Machine-learning estimates, not calculations

crystal  theory  remark  ideal work of separation [J m-2]
Fm-3m Au(111)/P63/mmc Ti3Al(0001) junction  ML-estimated r²SCAN+rVV10  -  4
P42/nmc Nb4O5(100)/Fm-3m Ac(100) junction  ML-estimated r²SCAN+rVV10  -  3.1
P-6m2 WN(10-10)/Immm Nb3B4(001) junction  ML-estimated r²SCAN+rVV10  -  3.7
Fm-3m VN(100)/P-3m1 CaMg2Bi2(0001) junction  ML-estimated r²SCAN+rVV10  this method failed a lab check: work of separation  0.9
P63mc InN(11-20) on Fm-3m CrN(100)  ML-estimated r²SCAN+rVV10  -  1.7
Fm-3m Cu(111)/Pnma GeSe(100) junction  ML-estimated r²SCAN+rVV10  this method failed a lab check: work of separation  1.3
I-42m Cu2ZnGeS4(001)/Pnna GeAsSe(001) junction  ML-estimated r²SCAN+rVV10  -  0.5
P63/mmc Zr2InN(0001)/I-4 ZnAl2Te4(100) junction  ML-estimated r²SCAN+rVV10  this method failed a lab check: work of separation  1.8